| formula | space group | theory | ε_s |
|---|---|---|---|
| KMgZrF7 | Cmcm | ML-r2SCAN meta-GGA | 8.1 |
| MnVO₄ (manganese vanadium oxide) | Imma, orthorhombic | ML-r2SCAN+U and HSE06 | 22.9 |
| CaTa₂N₄ (calcium tantalum nitride) | Cmcm, orthorhombic | ML-r2SCAN meta-GGA | 145 |
| MgGaVO₄ (magnesium gallium vanadium oxide) | P4₁, tetragonal | ML-PBEsol+U | 11.3 |
| Cs₂BaSe₂O₆ | R3̄m, rhombohedral | ML-r2SCAN and r2SCAN+rVV10 | 8.5 |
| NaBiSe₂ (sodium bismuth selenide) | R3̄m, rhombohedral | ML-r2SCAN+rVV10 | 46.7 |
| Sr₃MgPtO₆ (strontium magnesium platinum oxide) | R3̄c, rhombohedral | ML-r2SCAN meta-GGA | 11.7 |
| ordered Cs₀.₅Rb₀.₅I | P4bm, tetragonal | ML-r2SCAN and r2SCAN+rVV10 | 5.30 |
| Tl2PdF6 | P21/c | ML-r2SCAN and r2SCAN+rVV10 | 9.8 |
| MgInF6 | P-1 | ML-r2SCAN+U and HSE06 | 5.94 |
| OsCaGe₂O₇ | C2, monoclinic | ML-r2SCAN meta-GGA | 14.1 |
| manganese(II) dicyanamide (MnC₄N₆) | P3m1, trigonal | ML-r2SCAN and HSE06 | 4.34 |
| NiSbO(PO4) | P-1 | ML-r2SCAN+U, with HSE06's ε∞ | 10.9 |
| chromic sulfate (Cr₂(SO₄)₃) | R3̄, rhombohedral | ML-r2SCAN+U and HSE06 | 6.37 |
| RbLuO2 | R-3m | ML-HSE06 hybrid DFT | 14.3 |
| K₂CuVSe₄ (potassium copper vanadium selenide) | Fddd, orthorhombic | ML-r2SCAN and r2SCAN+rVV10 | 8.7 |
| AgRhSnS₄ (silver rhodium tin sulfide) | Imma, orthorhombic | ML-r2SCAN and r2SCAN+rVV10 | 12.9 |
| CdZnO2 | Cm | ML-r2SCAN meta-GGA | 11.5 |
| LaSc5WSe4O8 | F222 | ML-r2SCAN meta-GGA | 24.7 |
| Rb2TlInSe4 | P21/c | ML-r2SCAN meta-GGA | 10.6 |
| ReIn₄GeF₁₂ | Pca2₁, orthorhombic | ML-PBEsol+U | 17.1 |
| LaRhWO6 | C2/m | ML-r2SCAN+U | 19.3 |
| perovskite calcium tin oxide | - | ML-r2SCANh | 15.6 |
| tavorite-type lithium cobalt fluorosulfate | - | ML-r2SCAN+U and HSE06 | 6.28 |